At the ML-DFT-r2SCAN level, a (21-30) slab of Al5C3N (No. 186) (from the bulk band edges) shows an E_vac − E_VBM of 4.23 eV. According to ML-DFT-HSE06, C4H6CuN3 (No. 122) has a predicted energy band gap of 3.88 eV. At the ML-DFT-r2SCAN level, amorphous SiO2/HfO2 with an oxide layer of 75% Mo and 25% Te (remark: a learned potential made the glass; this method failed a lab check; the HfO2 is largely crystalline) shows a gate threshold voltage shift of -0.489 V. According to ML-DFT-r2SCAN, amorphous iron-tantalum-boron-carbon alloy (64 at.% Fe, 8 at.% Ta, 20 at.% B and 8 at.% C) (remark: a learned potential made the glass; the modulus is about 15% above a fully relaxed glass's) has a Young's modulus E of 189 GPa.